Source of all values: a machine-learned model estimating the named method's output, not calculations or measurements. Some random noise has been added.

Based on ML-r2SCAN, the bulk-to-interface transfer energy (dopant energy at the best interface site minus that in the semiconductor) for the N interstitial at the junction of ZrGe2 and Ge(001) (remark: an idealized interface) is estimated at -3.1 eV.
What does ML-r2SCAN give for the interfacial segregation energy of one Ti atom in an interstitial position at the interface of TaRh3 on Ge(110) (remark: an idealized interface)? about -3.2 eV.
The ML-r2SCAN result for the segregation energy (negative when the best interface site is more stable than a site inside the semiconductor) of substitutional Ga at the buried interface of Nb2Se-covered Si(001) (remark: an idealized interface) is about -1.3 eV.
According to ML-r2SCAN, the bulk-to-interface transfer energy (dopant energy at the best interface site minus that in the semiconductor) for Zr2Cu on Si(111) with interstitial Zn at the interface (remark: an idealized interface) equals -2.0 eV.
The short answer is that the ML-r2SCAN segregation energy (final minus initial energy as the dopant leaves the semiconductor interior for the best interface site) for substitutional In on the Ge site at the interface of Er5Si3 (Mn5Si3 type) on Ge(111) (remark: an idealized interface) is about -0.97 eV.
For reference, the ML-r2SCAN interfacial segregation energy (energy at the preferred interface site, taking the semiconductor interior as zero) for Zn on the Ge sublattice sitting between the ZrSi (FeB type) film and the Ge(110) surface (remark: an idealized interface) is -1.22 eV.
Here the dopant segregation energy (best interface site relative to the semiconductor interior, negative if the interface is preferred) for an extra Ta atom between lattice sites in the interfacial region of amorphous Hf0.9Si0.1O1.45N0.36/SiGe(001) (remark: an idealized interface; a learned potential made the glass) is given by ML-r2SCAN as -3.6 eV.
Within ML-r2SCAN, the segregation energy per atom (most stable interface position minus a position inside the semiconductor) for the amorphous ErLaO3/Si(001) heterointerface hosting the P_Si substitutional defect (remark: an idealized interface; a learned potential made the glass) comes to -0.82 eV.
For the energy of segregation (dopant at the optimal interface site minus dopant in the semiconductor) of substitutional Sn on the Si site in the interfacial region of Ti2Cu3 (relaxed from COD 1525232)/Si(110) (remark: an idealized interface), ML-r2SCAN yields -0.56 eV.
Entry for the Zn/Si(001) interface with the S_Si substitutional defect (remark: an idealized interface): ML-r2SCAN segregation energy per dopant atom = -2.0 eV.
Modelling an interstitial Cl atom at the interface of Ge(001) with an overlayer of Pt2Ge (remark: an idealized interface) with ML-r2SCAN, one finds that the energy of segregation (dopant at the optimal interface site minus dopant in the semiconductor) is about -1.0 eV.
In the ML-r2SCAN description of F at an interstitial site at the interface that Si(001) forms with amorphous Ta0.7Ga0.3O2.2 (remark: an idealized interface; a learned potential made the glass), the dopant segregation energy (best interface site relative to the semiconductor interior, negative if the interface is preferred) is about -0.9 eV.
For the HfGe (FeB type)/Si(001) interface with the Te_Si substitutional defect (remark: an idealized interface), the segregation energy per atom (most stable interface position minus a position inside the semiconductor) expected from ML-r2SCAN is about -1.98 eV.
According to ML-r2SCAN, the segregation energy per atom (most stable interface position minus a position inside the semiconductor) for In occupying one Si site at the junction of Pt2Si (ThH2 type) and Si(111) (remark: an idealized interface) equals -0.9 eV.
